Machine-learning estimates, not calculations

MgAg(100) on an Ag(111) substrate by ML-r2SCAN+rVV10 -> work of separation 1.97 J/m²
Ta₂C(10-10) on an AuZn(100) substrate by ML-r2SCAN+rVV10 -> work of separation 4.16 J/m²
Pm-3n V3Ge(110) on I4/mmm MoSi2(001) by ML-r2SCAN+rVV10 -> work of separation 4.79 J/m²
MnIr(101) on a La₁₀Si₈O₃(10-10) substrate by ML-r2SCAN+rVV10 -> work of separation 2.78 J/m²
Sn(100) on a K(111) substrate by ML-r2SCAN+rVV10 -> work of separation 0.74 J/m²
SrMoO₄(001)–Pt(001) interface by ML-r2SCAN+rVV10 (remark: this method failed a lab check: a work of adhesion's change between two substrates) -> work of separation 0.82 J/m²
Cu(100) on a HfTe₅(021) substrate by ML-r2SCAN+rVV10 -> work of separation 1.33 J/m²
Ti(10-10) on an ε-GaSe(0001) substrate by ML-r2SCAN+rVV10 (remark: this method failed a lab check: work of separation) -> work of separation 2.26 J/m²
La₂O₂Se(0001) on a hexagonal CdS(10-10) substrate by ML-r2SCAN+rVV10 -> work of separation 0.88 J/m²
TiSi₂(001) (Cmcm) on a SrAu₂O₄(112) substrate by ML-r2SCAN+rVV10 (remark: this method failed a lab check: work of separation) -> work of separation 3.41 J/m²
Fm-3m Th(100) on I4/mcm W2B(001) by ML-r2SCAN+rVV10 -> work of separation 3.6 J/m²
Cs₂HgO₂(110) on a CaPtO₃(010) substrate by ML-r2SCAN+rVV10 -> work of separation 1.42 J/m²
MgAg(111) on a NaCl(100) substrate by ML-r2SCAN+rVV10 (remark: this method failed a lab check: work of separation) -> work of separation 0.41 J/m²
NiS(02-21) on a V₃Sb(100) substrate by ML-r2SCAN+rVV10 -> work of separation 3.39 J/m²
TaSi₂(0001) on a Nb₂GaC(0001) substrate by ML-r2SCAN+rVV10 -> work of separation 5.15 J/m²
VB(010) on a ThTe(110) substrate by ML-r2SCAN+rVV10 -> work of separation 2.73 J/m²
LiPb(10-11) on a Ti₅Si₃(10-10) substrate by ML-r2SCAN+rVV10 -> work of separation 2.31 J/m²
LiZn(110) on a RuSb₂(010) substrate by ML-r2SCAN+rVV10 (remark: this method failed a lab check: work of separation) -> work of separation 1.67 J/m²
PtGe₂(110) on a B₆P(10-11) substrate by ML-r2SCAN+rVV10 (remark: this method failed a lab check: work of separation) -> work of separation 2.71 J/m²
FeAl₆(100) on a Th(100) substrate by ML-r2SCAN+rVV10 -> work of separation 2.66 J/m²
Ta₂N(0001) on a CaHBr(001) substrate by ML-r2SCAN+rVV10 (remark: this method failed a lab check: work of separation) -> work of separation 0.25 J/m²
MgB₂(10-11) on a GaO₂H(100) substrate by ML-r2SCAN+rVV10 (remark: this method failed a lab check: work of separation) -> work of separation 1.12 J/m²
NbPd₃(112) on a FeRh(111) substrate by ML-r2SCAN+rVV10 -> work of separation 3.62 J/m²
IrGe(011) on a ZrSi₂(010) substrate by ML-r2SCAN+rVV10 -> work of separation 3.43 J/m²
Au(111) on a Ti₅Si₃(10-11) substrate by ML-r2SCAN+rVV10 -> work of separation 3.31 J/m²
Sm₂O₂S(01-11) on a BaO(100) substrate by ML-r2SCAN+rVV10 -> work of separation 0.88 J/m²
α-cristobalite-structured SiO₂(101)–Nb(110) interface by ML-r2SCAN+rVV10 (remark: this method failed a lab check: a work of adhesion's change between two substrates) -> work of separation 0.7 J/m²
ZrSi(010) on a V₃B₂(100) substrate by ML-r2SCAN+rVV10 -> work of separation 4.18 J/m²
Si-ended V₃Si(111)–Ce(001) interface by ML-r2SCAN+rVV10 (remark: this method has passed no lab check, and failed one on pairs that react) -> work of separation 3.2 J/m²
bcc W(110) on a GeAsSe(001) substrate by ML-r2SCAN+rVV10 (remark: this method failed a lab check: work of separation) -> work of separation 1.77 J/m²
SnS(100) on a SrMg₂Sb₂(10-11) substrate by ML-r2SCAN+rVV10 -> work of separation 0.47 J/m²
CuAu(001) on a MgSb₂O₆(100) substrate by ML-r2SCAN+rVV10 (remark: this method failed a lab check: work of separation) -> work of separation 1.9 J/m²